# Machine-learning estimates for real and hypothetical materials

* BaAgSb (101̄0)/CaHI (001) stack: ML-r2SCAN+rVV10 with HSE06 band edges valence band offset (BaAgSb relative to CaHI) 3.59 eV